Properties predicted by machine learning for real and hypothetical materials (not simulated directly).

When a neutral missing oxygen atom in lithium manganese palladium oxide Li<sub>2</sub>Mn<sub>3</sub>Pd<sub>3</sub>O<sub>10</sub> (space group C2/c) is calculated with ML-r²SCANh, the change in net spin moment caused by a single vacancy is 0.00 Bohr magnetons. When a neutral missing oxygen atom in lutetium oxide Lu<sub>4</sub>O<sub>7</sub> (space group P-1) is calculated with ML-r2SCAN, the change in net spin moment caused by a single vacancy is -0.01 Bohr magnetons. We ran ML-r²SCAN+rVV10 on a neutral missing selenium atom in Sc<sub>2</sub>Te<sub>2</sub>Se (space group C2/c) and found that its change in net spin moment caused by a single vacancy is 0.01 Bohr magnetons. When a neutral missing nitrogen atom in titanium nickel nitride TiNi<sub>2</sub>N<sub>2</sub> (space group R-3m) is calculated with ML-r2SCAN, the change in net spin moment caused by a single vacancy is 0.00 Bohr magnetons.